Surrogate-model predictions

{"compound": "B2 NdZn(100)/orthorhombic Ti6Ge5(010) interface", "method": "estimated r²SCAN+rVV10", "ideal work of separation (W_sep) [J/m2]": 2.67}